compound; symmetry; case; method; result
AlGeP; R3m, rhombohedral; -; ML-r²SCAN; r2SCAN-BTE orientationally averaged lattice thermal conductivity at 300 K in the isotopically pure limit 52 W m⁻¹ K⁻¹
GdZr2ScF14; C2/m, monoclinic; evaluated at temperature T = 300 K; ML-r²SCAN; isotopically pure κph 1.4 W m⁻¹ K⁻¹
Gd2MoO5; P6_3/mmc, hexagonal; temperature: 300; ML-r²SCAN; r2SCAN-BTE orientationally averaged lattice thermal conductivity at 300 K in the isotopically pure limit 7 W m⁻¹ K⁻¹
Li21ScBiN6Cl9; Pc; -; ML-r2SCAN+D4; r2SCAN-BTE orientationally averaged lattice thermal conductivity at 300 K in the isotopically pure limit 1.4 W m⁻¹ K⁻¹
Ca2Cs2SeS4; P-3m1, trigonal; -; ML-r2SCAN+rVV10; r2SCAN-BTE orientationally averaged lattice thermal conductivity at 300 K in the isotopically pure limit 1.8 W m⁻¹ K⁻¹
NiPt(CN)6; Fm-3m, cubic; evaluated at temperature T = 300 K; ML-r²SCAN; isotopically pure κph 4 W m⁻¹ K⁻¹
TiGeSe3S; R-3, rhombohedral; evaluated at temperature T = 300 K; ML-r2SCAN+rVV10; isotopically pure κph 5 W m⁻¹ K⁻¹
AuInSiTe4; C2, monoclinic; temperature: 300; ML-r²SCAN; r2SCAN-BTE orientationally averaged lattice thermal conductivity at 300 K in the isotopically pure limit 1.0 W m⁻¹ K⁻¹
Tb3Cu3N4; I-43d, cubic; -; ML-r²SCAN; r2SCAN-BTE orientationally averaged lattice thermal conductivity at 300 K in the isotopically pure limit 4 W m⁻¹ K⁻¹
CuAl3Sb2Te2; Pmc2_1, orthorhombic; -; ML-r²SCAN; r2SCAN-BTE orientationally averaged lattice thermal conductivity at 300 K in the isotopically pure limit 12 W m⁻¹ K⁻¹
LiZnGaGeAs2S2; P-42_1m, tetragonal; temperature: 300; ML-r²SCAN; r2SCAN-BTE orientationally averaged lattice thermal conductivity at 300 K in the isotopically pure limit 15 W m⁻¹ K⁻¹
Na(SeO3)F; P-1; at 300 K; ML-r²SCAN; isotopically pure κph 1.1 W m⁻¹ K⁻¹
TlInGe4Se6S4; I-4, tetragonal; evaluated at temperature T = 300 K; ML-r2SCAN+rVV10; isotopically pure κph 0.4 W m⁻¹ K⁻¹
RbSnBi; Imm2, orthorhombic; temperature: 300; ML-r²SCAN; r2SCAN-BTE orientationally averaged lattice thermal conductivity at 300 K in the isotopically pure limit 0.30 W m⁻¹ K⁻¹
TlMoO4F; P2_1/c, monoclinic; evaluated at temperature T = 300 K; ML-r²SCAN; isotopically pure κph 1.1 W m⁻¹ K⁻¹
NH4MgF3; C2/c, monoclinic; -; ML-r²SCAN; r2SCAN-BTE orientationally averaged lattice thermal conductivity at 300 K in the isotopically pure limit 4 W m⁻¹ K⁻¹
Bi3OF5; P1, triclinic; evaluated at temperature T = 300 K; ML-r2SCAN+U; isotopically pure κph 0.9 W m⁻¹ K⁻¹
Cd3Sn2P4Te; Cmc2_1, orthorhombic; -; ML-r2SCAN+rVV10; r2SCAN-BTE orientationally averaged lattice thermal conductivity at 300 K in the isotopically pure limit 5 W m⁻¹ K⁻¹
BaVO2(RuO4)·H2O; P2_1/c, monoclinic; -; ML-r²SCAN; r2SCAN-BTE orientationally averaged lattice thermal conductivity at 300 K in the isotopically pure limit 2.2 W m⁻¹ K⁻¹
Zn5Tl2Se8; I-4m2, tetragonal; evaluated at temperature T = 300 K; ML-r²SCAN; isotopically pure κph 3 W m⁻¹ K⁻¹
DyYIr2O6; P321; -; ML-r²SCAN; r2SCAN-BTE orientationally averaged lattice thermal conductivity at 300 K in the isotopically pure limit 6 W m⁻¹ K⁻¹
CuAlSn2P4; I-42m, tetragonal; temperature: 300; ML-r2SCAN+rVV10; r2SCAN-BTE orientationally averaged lattice thermal conductivity at 300 K in the isotopically pure limit 30 W m⁻¹ K⁻¹
Mn3Tl6VGa2Cl23; P-3; at 300 K; ML-r2SCAN+U+rVV10; isotopically pure κph 0.4 W m⁻¹ K⁻¹
ScInSeS; P-1, triclinic; evaluated at temperature T = 300 K; ML-r²SCAN; isotopically pure κph 0.8 W m⁻¹ K⁻¹